Surrogate-model predictions for possibly hypothetical materials (not calculations):

Sr3Pd2Ag7 in R-3m by ML-r2SCAN meta-GGA → Im ε_inter at ħω = 0.75 eV 48.7
Zn4TaZr5 in P4/mmm by ML-r2SCAN meta-GGA → Im ε_inter at ħω = 0.75 eV 40.9